Learned estimates of DFT results for materials that may not exist (not calculations):

We ran ML-r2SCAN+rVV10 on amorphous Si$_{18.4}$Ca$_{18.4}$Sr$_{4.1}$O$_{59.2}$ (remark: a learned potential made the glass) and found that its mass per unit volume is 3.0 g/cc.